Estimates from a network trained on simulations for possibly hypothetical materials (not first-principles results).

quartz-structured GeO2 (0001) with a Ce (111) overlayer / ML-r2SCAN+rVV10 with HSE06 band edges / Schottky barrier height for electrons: 0.58 eV